Machine-learning estimates, not calculations

According to surrogate HSE06, Ti(i) with charge 0 in SiC [F-43m] (3C) has an energy barrier for diffusion (excluding formation) of 2.19 eV.
According to ML-estimated r2SCAN, interstitial As diffusion in Si [Fd-3m] (diamond-cubic, charge 0) has a long-range migration barrier of 0.29 eV.